Estimates for ideal, clean interfaces

compound, functional, remark, work of interfacial separation [J/m2]
trigonal SiO2(10-10)/orthorhombic Ag2GeO3(010) stack, ML-r2SCAN+rVV10, -, 2.7
tetragonal BiOBr(001)/cubic LiCl(100) stack, ML-r2SCAN+rVV10, -, 0.2
body-centered cubic Nb(110)/tetragonal LuVO4(110) stack, ML-r2SCAN+rVV10, this method failed a lab check: work of separation, 2
tetragonal BaS3(100)/trigonal Pr2O2S(0001) stack, ML-r2SCAN+rVV10, -, 0.7